Estimated by a model fitted to DFT

ML-estimated HSE06 hybrid DFT run on β-Si3N4 (P63/m), Ge on Si's site next to Li on Si's site finished: binding energy (positive if they attract) (Fermi level at mid-gap) = -0.01 eV
ML-HSE06 hybrid DFT run on alpha-quartz silica, Te–Ge complex (TeO–GeSi) finished: binding energy (positive if they attract) (Ge_Si(-1) + Te_O(0) → Ge_Si–Te_O(-1)) = 1.1 eV
ML-estimated HSE06 hybrid DFT run on zinc selenide, N–Ge complex (NSe–GeZn) finished: binding energy (positive if they attract) (Ge_Zn(0) + N_Se(-1) → Ge_Zn–N_Se(-1)) = 0.5 eV
ML-predicted r2SCAN meta-GGA run on strontium titanate (I4/mcm, No. 140), diffusion of interstitial F, tetragonal, q=-1 finished: migration barrier = 0.96 eV